These calculated values have been blurred a little, so none is exact.

For a cubic LaS(100)/cubic BP(110) Schottky contact (remark: this method failed a lab check: a barrier's change between two metals on one substrate), we find the approximate r2SCAN+rVV10 with HSE06 band edges electron barrier to be 1.47 eV.
This section concerns B migration by the interstitial mechanism in SiC (F-43m, 3C, charge +3), whose migration barrier (in all three dimensions) in approximate HSE is about 2.87 eV.
Next is crystalline TaWN2 on amorphous HfO2 with 7 O/nm² between them (remark: a learned potential made the glass), where approximate r²SCAN puts the unrelaxed work of separation at about 4.50 J/m².
With the approximate HSE functional, the partition energy (inside Si0.75Ge0.25 less inside Si) for Tl incorporated on Ge or Si sites at the boundary between the Si0.75Ge0.25 layer and the underlying Si(110) (areal density 1.19 × 10¹⁴ cm⁻²) (remark: the alloy is an ordered stand-in) works out to -0.24 eV.
The entry for In-doped Pd at 550 K records the approximate r²SCAN free energy of segregation to grain boundaries as -0.32 eV.
We consider Ag_i diffusion in Ge (germanium) (1+ charge state), for which the approximate r²SCAN migration barrier (in all three dimensions) is 0.32 eV.
Checked the approximate r²SCAN top of the highest hop in which the guest moves for Va_Y-mediated Ca_Y diffusion in bixbyite yttrium oxide (4- charge state) (remark: The guest and the vacancy have formal charges of one sign, so they may repel, and be kept together only by the definition) and got about 2.87 eV.
